Estimates for ideal, clean interfaces

| Crystal | Functional | Remark | Work of separation [J/m²] |
|---|---|---|---|
| Cu6Sn5 (001)/TmMg (100) stack | ML-estimated r²SCAN+rVV10 | - | 2.82 |
| HoMg (110)/Ba3SnO (110) stack | ML-estimated r²SCAN+rVV10 | - | 0.9 |
| CaGa2As2 (10-14)/RbTmO2 (10-14) stack | ML-estimated r²SCAN+rVV10 | - | 0.85 |
| ScAl3 (100)/TaC (100) stack | ML-estimated r²SCAN+rVV10 | - | 1.89 |
| TiAl (101)/CuAl2-structured Ta2Si (101) stack | ML-estimated r²SCAN+rVV10 | this method has passed no lab check, and failed one on pairs that react | 3.71 |
| Fm-3m ZrO2(110) on Pnma YAlO3(001) | ML-estimated r²SCAN+rVV10 | - | 2.09 |
| RuAl (110)/Si-terminated A15-structured Mo3Si (110) stack | ML-estimated r²SCAN+rVV10 | this method has passed no lab check, and failed one on pairs that react | 4.17 |
| LuMg (110)/Cs2PbCl6 (110) stack | ML-estimated r²SCAN+rVV10 | this method failed a lab check: work of separation | 2.66 |
| Pnma TiSi(001) on Fm-3m Ni(111) | ML-estimated r²SCAN+rVV10 | - | 3.76 |
| Be(0001) on HfO2(110) (polar orthorhombic hafnia structure) | ML-estimated r²SCAN+rVV10 | this method failed a lab check: a work of adhesion's change between two substrates | 1.57 |
| Bi4Se3 (0001)/RbErO2 (0001) stack | ML-estimated r²SCAN+rVV10 | this method failed a lab check: work of separation | 0.34 |
| Cu (110)/Nb4AlC3 (0001) stack | ML-estimated r²SCAN+rVV10 | - | 3.75 |
| hexagonal La (0001)/K2Se (111) stack | ML-estimated r²SCAN+rVV10 | this method failed a lab check: work of separation | 0.45 |
| CuSbS2 (001)/InAs (100) stack | ML-estimated r²SCAN+rVV10 | - | 0.59 |
| Ni3Si (111)/BaCu2O2 (001) stack | ML-estimated r²SCAN+rVV10 | this method failed a lab check: work of separation | 1.3 |
| BaO (100)/SrHfO3 (001) stack | ML-estimated r²SCAN+rVV10 | - | 0.63 |
| YB12 (100)/ThGe (100) stack | ML-estimated r²SCAN+rVV10 | - | 2.52 |
| FeSi (100)/Rb2Te (110) stack | ML-estimated r²SCAN+rVV10 | - | 0.73 |
| Pm-3n Nb3Au(110) on Ia-3 Lu2O3(110) | ML-estimated r²SCAN+rVV10 | this method failed a lab check: work of separation | 2.33 |
| Pnma TlAgTe(001) on P-3m1 ZrS2(0001) | ML-estimated r²SCAN+rVV10 | - | 0.28 |
| IrSi (101)/HfC (100) stack | ML-estimated r²SCAN+rVV10 | - | 2.93 |
| Ni(001) on MoSi2(110) (molybdenum disilicide structure) | ML-estimated r²SCAN+rVV10 | this method has passed no lab check, and failed one on pairs that react | 4.57 |
| YPt2 (110)/FeRh (100) stack | ML-estimated r²SCAN+rVV10 | - | 3.75 |
| Pd (111)/Mo (111) stack | ML-estimated r²SCAN+rVV10 | - | 4.58 |